Estimated by a model fitted to DFT

## P4/mmm FePd(101) on P4/mmm CuAu(110)
surrogate r2SCAN+rVV10 results
work of separation: 3.03 J/m²

## Mg(0001) on a NbC(110) (rock salt type) substrate
surrogate r2SCAN+rVV10 results
remark: this method has passed no lab check, and failed one on pairs that react
work of separation: 2.84 J/m²